Estimates, from a fitted model

For each compound: ML-estimated volume per atom [Å³ per atom]; ML-estimated highest zone-center phonon frequency [cm⁻¹]
SnH3OI3 is 24.8, 2126
CeSi2Zr8 is 21.9, 315
La5Re3RuO16 is 13.13, 792
Nb2CSe2 is 17.07, 573
GaSb7H4Cl4OF is 23.1, 1573
BaMgV2O7 is 13.94, 981
NiInTe is 21.0, 211
Sr3Ni16Er5Sb12 (P-62m, hexagonal) is 18.49, 251
Li6SiSeO8 is 9.96, 996
Al0.23Ga0.77PO4 is 12.78, 1205
Ca5Ta2F2O9 is 13.11, 808
Na2CsCrF6 is 15.16, 572
CdH3S2N3Br4 is 19.70, 2357
PrIn6Sn6 is 27.0, 163
K2FeBO4 (P21/c, monoclinic) is 14.53, 1206
BaCa2Si2O7 is 13.87, 1010